Predictions of a model fitted to DFT for possibly hypothetical materials (not first-principles results).

ML-HSE06 predicts that HgSrCd2S4 in Imma has an estimated electronic band gap of 1.37 eV.

ML-HSE06 gives AlVSe4 in Cmmm, no. 65 an estimated electronic band gap of 0.00 eV.

ML-HSE06 gives CaGe5Br12 in C2/m, no. 12 an estimated electronic band gap of 3.11 eV.

ML-HSE06 predicts that NbSbO4 in Pc has an estimated electronic band gap of 3.47 eV.

ML-HSE06 gives Ca3Sc4Zn3PdPt5 in R3 an estimated electronic band gap of 0.00 eV.

ML-HSE06 gives RbScSe2 in P63/mmc, no. 194 an estimated electronic band gap of 2.34 eV.

ML-HSE06 predicts that Ca(NH3)2Cl2 in Imma, no. 74 has an estimated electronic band gap of 6.42 eV.

ML-HSE06 gives MnNb3O9 in Cm, no. 8 an estimated electronic band gap of 2.79 eV.

ML-HSE06 gives PbYBi3Si3O13 in P63, no. 173 an estimated electronic band gap of 4.86 eV.

ML-HSE06 gives Ba2CrTiSe6 in C2/m, no. 12 an estimated electronic band gap of 0.00 eV.

ML-HSE06 predicts that Ba3Lu2O5Se in P4/mmm, no. 123 has an estimated electronic band gap of 3.64 eV.

ML-HSE06 predicts that Ti2Nb6Ag3S2 in Fmm2, no. 42 has an estimated electronic band gap of 0.00 eV.

ML-HSE06 predicts that K3Ta2TcO8F in P4/mmm, no. 123 has an estimated electronic band gap of 1.99 eV.

ML-HSE06 predicts that Sr3Zn3Mo2W2S14 in Pca21, no. 29 has an estimated electronic band gap of 1.79 eV.

ML-HSE06 with spin-orbit coupling predicts that Ni3MnSe6 in R3, no. 146 has an estimated electronic band gap of 0.00 eV.

ML-HSE06 gives Ra3SrCa2W2O12 in P1, no. 1 an estimated electronic band gap of 4.37 eV.